Rough figures, taken from calculations and perturbed at random

We ran approximate HSE06 on a Zn atom occupying a Ga site paired with a missing In atom in InGaZnO4 (P2/m) (an ordered alloy) (remark: Zn_Ga–v_In(0) can rearrange into a lower defect; the host may rearrange around Zn_Ga–v_In(0); Zn_Ga–v_In can rearrange into a lower defect; the host may rearrange around v_In(0)) and found that its binding energy, neutral complex from neutral partners is -0.18 eV. When a complex of a single O interstitial and the V_Si defect at nearest-neighbour separation in β-Si3N4 is calculated with approximate HSE06 (remark: v_Si–O_i(-4) may not be converged; v_Si–O_i can rearrange into a lower defect; v_Si can rearrange into a lower defect; the host may rearrange around O_i(-2)), the fixed-charge binding energy for v_Si(-2) + O_i(-2) → v_Si–O_i(-4) is 0.01 eV. When the N_O-Si_Hf complex in polar orthorhombic HfO2 is calculated with approximate HSE06, the energy lowering upon pairing, N_O(-1) + Si_Hf(0) → N_O–Si_Hf(-1) is 0.75 eV. We ran approximate HSE06 on the Al_Si-O_C pair in 4H-SiC (P63mc) and found that its binding energy (positive if they attract) (Fermi level at the conduction band's bottom) is 0.53 eV. We ran approximate HSE06 on a nearest-neighbor pair of a vacant O site and Li at a Ga site in β-Ga2O3 and found that its association energy for Li_Ga(-1) + v_O(+2) → Li_Ga–v_O(+1) is 1.42 eV. When substitutional Hf on the Si sublattice beside an Al_Si substitution in quartz (SiO2) (P3221) is calculated with approximate HSE06, the binding energy (positive if they attract) (Fermi level at the conduction band's bottom) is -0.32 eV. We ran approximate HSE06 on Ti at a site normally held by Hf paired with the Al_Zr substitutional defect at nearest-neighbour distance in Hf0.5Zr0.5O2 in hafnia's polar orthorhombic form, with Hf and Zr in alternate (001) planes and found that its binding energy, neutral complex from neutral partners is 0.49 eV. When Te on Si's site next to a vacancy of Si in Si-I is calculated with approximate HSE06, the fixed-charge binding energy (q = 0) is 2.25 eV. We ran approximate HSE06 on a complex of a single O vacancy and a vacancy left by a missing Al atom at nearest-neighbour separation in theta-Al2O3 (remark: v_Al(-3) may not be converged) and found that its binding energy of the pair in charge state -2 is 2.92 eV. When a complex of beryllium at an aluminum site and a Sc_Al substitution in wurtzite AlN is calculated with approximate HSE06, the Fermi-level-dependent binding energy at the conduction band's bottom is 0.16 eV. We ran approximate HSE06 on N substituting for O paired with a Sc_Zr substitution in monoclinic ZrO2 (remark: N_O–Sc_Zr(0) is lower with its parts further apart) and found that its neutral binding energy is 1.53 eV. We ran approximate HSE06 on interstitial H and Bi substituting for Ge on neighbouring sites in alpha-Ge and found that its energy gain upon Bi_Ge(+1) + H_i(-1) → Bi_Ge–H_i(0) is 1.76 eV. When Ge on C's site next to Sn on C's site in C (Fd-3m) is calculated with approximate HSE06 (remark: Ge_C–Sn_C(+1) may not be converged), the fixed-charge binding energy for Ge_C(0) + Sn_C(0) + h⁺ → Ge_C–Sn_C(+1) is -2.53 eV.